# Properties predicted by machine learning for known or invented materials (not first-principles results)

Q: What does ML-r²SCAN+rVV10 give for GeC15Br24 (P-42_1c)?
A: The hole mass is 4.7 m_e.

Task: estimate the ML-DFT-r2SCAN result for the francium lead fluoride FrPbF3 (Pm-3m).
Answer: mean electron mass 0.48 electron masses

Q: What does an ML model of a learned potential give for amorphous Sb20S54Se26?
A: The density is 3.69 g/cm³.

Task: estimate the ML-HSE06+SOC result for the In0.125Ga0.875As/Al0.125Ga0.875As0.9375P0.0625 heterojunction, strained to InP (110) (remark: this method failed a lab check).
Answer: electron barrier from the first layer into the second 0.17 eV

Q: What does ML-r²SCAN with hybrid band edges give for amorphous La0.8Hf0.2O1.37N0.15 on GaSb (remark: a learned potential made the glass; this method failed a lab check)?
A: The electron barrier is 2.08 eV.

Task: estimate the ML-r²SCAN+rVV10 result for K/S site exchange in potassium lithium neptunium sulfide K2LiNpS4 (P2/m) (charge: 0).
Answer: energy to exchange two nearby atoms 3.17 eV

Task: estimate the ML-r²SCAN+rVV10 result for PbBi2S4 in bilayer form (remark: this method failed a lab check).
Answer: work of separation 0.280 J/m²

Task: estimate the ML-DFT-r2SCAN result for a (001) slab of Ba3Ga10GeO20 (C2/m).
Answer: ionization potential 5.78 eV

Task: estimate the ML-r²SCAN+rVV10 result for a (10-10) slab of GaN (gallium nitride) (P6_3mc) (from the bulk band edges).
Answer: ionization potential 6.06 eV

Q: What does ML-r²SCAN+rVV10 with HSE06 band edges give for Mg2Si (110) on top of LiI (110)?
A: The valence offset (film less substrate) is 2.85 eV.

Q: What does ML-DFT-r2SCAN give for the Al(C) alloy at 700 K?
A: The free energy of segregation to grain boundaries is -0.46 eV.

Q: What does ML-DFT-PBEsol give for Ba2Co2P2N (C2/m)?
A: The resistivity at 300 K is 67 μΩ cm.

Q: What does ML-DFT-r2SCAN give for the Ti2AlC/F-terminated diamond (110) contact?
A: The interface energy is -4.74 J/m².

Q: What does ML-DFT-HSE06 give for Mg2GeVO6 (I4/mmm)?
A: The predicted band gap is 2.93 eV.

Task: estimate the ML-r²SCAN+rVV10 result for Ge4Si24Sb39Te33 glass (at.%) (remark: a learned potential made the glass).
Answer: Young's modulus 29.2 GPa

Q: What does ML-r²SCAN with HSE06's shift give for Ge48P14Te30Se8 glass (at.%) (remark: a learned potential made the glass; this method failed a lab check)?
A: The predicted Tauc gap is 0.35 eV.